Values estimated by a neural network for materials that may not exist (not first-principles results)

Calculations on Fe/Be site exchange in beryllium ferrite in Fd-3m, cubic (charge: 0) with ML-r²SCAN+U yield an antisite pair formation energy (nearby sites) of 0.55 eV.
Calculations on Cu/La site exchange in FeB-type CuLa (charge: 0) with ML-r2SCAN yield an antisite pair formation energy (nearby sites) of 2.99 eV.